Task: estimate the ML-r2SCAN shifted to the HSE06 gap result for Cs2TlGaF6 (cesium thallium gallium fluoride) (space group No. 225).
Answer: long-wavelength index of refraction 1.6